The ML-estimated Hill shear modulus of H₃Bi₂V₃O₁₂ equals 26 gigapascals.